Estimates from a network trained on simulations for materials that may not exist (not calculations)

Crystal	Method	Remark	Formation energy per atom (E_form) [eV atom⁻¹]
amorphous Te-Ge-Ag (34 at.% Ge and 5 at.% Ag, balance Te)	ML-r2SCAN+rVV10	a learned potential made the glass	0.07
amorphous In57Sn22Cr21 oxide	ML-r2SCAN+rVV10	a learned potential made the glass	-1.95
amorphous Y-Si-O (cation ratio Y:Si = 73:27)	ML-r2SCAN+rVV10	a learned potential made the glass	-3.64
amorphous Ta-Hf-Nb-Sn-O (cation ratio Ta:Hf:Nb:Sn = 52:36:7:5)	ML-r2SCAN+rVV10	a learned potential made the glass	-3.19
amorphous Hf68Y27Al5 oxide	ML-r2SCAN+rVV10	a learned potential made the glass	-3.76
amorphous Al20.7Si6Hf5.7Zr5.3O56.7N5.6	ML-r2SCAN+rVV10	a learned potential made the glass	-3.12
amorphous Ge25Si7Te28Se40	ML-r2SCAN+rVV10	a learned potential made the glass	-0.13
amorphous Ti-Ge-Se-S (23 at.% Ge, 19 at.% Se and 6 at.% S, balance Ti)	ML-r2SCAN+rVV10	a learned potential made the glass	-0.78
amorphous Si0.667N0.333:H (37 at.% H, mass density 1.985 g cm⁻³)	ML-r2SCAN+rVV10	a learned potential made the glass	-0.32
amorphous Zn37Al34In29 oxide	ML-r2SCAN+rVV10	a learned potential made the glass	-2.21
amorphous Sn-La-In-Zn-O (cation ratio Sn:La:In:Zn = 65:23:7:5)	ML-r2SCAN+rVV10	a learned potential made the glass	-2.19
amorphous Al-Si-Ti-P-O (cation ratio Al:Si:Ti:P = 38:32:23:7)	ML-r2SCAN+rVV10	a learned potential made the glass	-3.07
amorphous Se-Te-Ge (29 at.% Te and 28 at.% Ge, balance Se)	ML-r2SCAN+rVV10	a learned potential made the glass	-0.09
amorphous Nb-Bi-O (cation ratio Nb:Bi = 52:48)	ML-r2SCAN+rVV10	a learned potential made the glass	-2.28
amorphous Bi64Lu24Zr12 oxide	ML-r2SCAN+rVV10	a learned potential made the glass	-2.19
amorphous Te-Sn-P (24 at.% Sn and 11 at.% P, balance Te)	ML-r2SCAN+rVV10	a learned potential made the glass	0.01